Task: estimate the ML-r²SCAN result for amorphous Fe79B16W5 (remark: a learned potential made the glass).
Answer: density 8.28 g/cm³

Q: What does ML-r²SCAN give for Y3SnN4 (Pm-3m)?
A: The formation energy is -1.31 eV/atom.

Task: estimate the ML-r2SCAN+rVV10 result for a Bi2Te3(0001)/ZnAs2(010) junction (remark: this method failed a lab check).
Answer: work of separation 0.28 J/m²

Q: What does ML-r²SCAN give for Mg2AuIn (P4/mmm)?
A: The estimated band gap is 0.00 eV.